A fitted model's guesses for materials that may not exist (not first-principles results)

According to ML-r2SCAN+rVV10, amorphous Al₀.₇₁Si₀.₂₉O₀.₆₉N₀.₆₃₇ (remark: a learned potential made the glass) has a Young modulus of 191 GPa. At the ML-r²SCAN level, amorphous Fe₆₆W₆B₂₈ (remark: a learned potential made the glass) shows a volumetric mass density of 8.29 g/cm³. At the ML-r²SCAN level, tetragonal manganese indium tantalum oxide MnInTaO₆ in P4₂nm (remark: without LO-TO splitting) shows a highest-frequency Γ mode without LO–TO splitting of 823 cm^-1. At the ML-r²SCAN level, the neutral point defect Va_O in monoclinic Cs₄Ag₂PO₇ in C2/c (O-rich) shows a defect formation enthalpy ΔHf of 1.06 eV. At the ML-r2SCAN+rVV10 with HSE06 band edges level, monolayer ZrNCl on Cd(0001) (remark: this method failed a lab check) shows an n-type SBH of 0.12 eV. At the ML-r²SCAN level, a (110)-oriented cubic Zr-Cu-Au compound ZrCu₄Au surface in F-43m shows a meta-GGA (r2SCAN) adsorption energy for *H of -0.70 eV. At the ML-r2SCAN+rVV10 level, Cu2Be2GeO5 in P21/m shows a predicted band gap of 1.06 eV. According to ML-r2SCAN with HSE06 band edges, the Mg/GaN(000-1) contact (remark: this method failed a lab check) has an n-type SBH of 0.60 eV. According to ML-r2SCAN+U, triclinic magnesium silver fluoride MgAgF₆ in P-1 (remark: without LO-TO splitting) has a highest-frequency Γ mode without LO–TO splitting of 596 cm^-1. At the ML-r²SCAN level, rhombohedral Zn₄Se₃S in R3m shows a predicted band gap of 1.94 eV. At the ML-r²SCAN level, PtSi on CdS(000-1) shows an interfacial energy of 0.86 J/m^2. According to ML-r2SCAN+rVV10, P-31c Ti6O(0001) on Pm-3m SrTiO3(100), fit 2 (remark: this method failed a lab check) has a work of separation W_sep of 3.27 J/m^2. At the ML-HSE level, rhombohedral sodium neptunium iodide Na₂NpI₆ in R-3 shows a predicted band gap of 2.38 eV. According to ML-r2SCAN+rVV10 with HSE06 band edges, Ni(100)/single-layer PdSe₂ (remark: this method failed a lab check) has an n-type SBH of 1.03 eV. According to ML-r²SCAN, a (310)-oriented tetragonal BCoAl surface in P4₂/mnm has an E_surf of 1.82 J/m^2. At the ML-r²SCAN level, orthorhombic Pd-Cu-Ga compound Pd₃Cu₃Ga₂ in Pmmm shows a shear modulus of 60 GPa. According to ML-r2SCAN with hybrid band edges, the Al₀.₇Ga₀.₃O₁.₅/single-layer MoS₂ interface (remark: a learned potential made the glass; this method failed a lab check) has an electron barrier height of 1.40 eV. At the ML-r²SCAN level, monoclinic C₁₈H₁₇IO₃ in P2/m shows a high-frequency dielectric constant of 2.98. At the ML-r2SCAN+D4 level, a (1-21)-oriented triclinic U₂TeS₅ surface in P-1 shows an ionization potential (IP) of 5.51 eV. According to ML-r2SCAN+rVV10, Zr-ended Zr₂SnC(0001) with a Ti(0001) overlayer (remark: this method failed a lab check) has a work of separation W_sep of 4.08 J/m^2. At the ML-r2SCAN+rVV10 level, orthorhombic niobium carbide NbC₁₈ in Cmmm shows a bulk modulus B of 203 GPa. According to ML-r²SCAN, tetragonal UO₂Br₂ in I4/mmm has a high-frequency dielectric constant of 4.67. At the ML-r²SCAN level, KHoP4O12 in C2/m (remark: without LO-TO splitting) shows a highest-frequency Γ mode without LO–TO splitting of 1339 cm^-1. At the ML-r2SCAN+rVV10 level, a (11-20)-oriented rhombohedral CdGa₄Sb₄Se surface in R3m (from the bulk band edges) shows an ionization potential (IP) of 4.73 eV.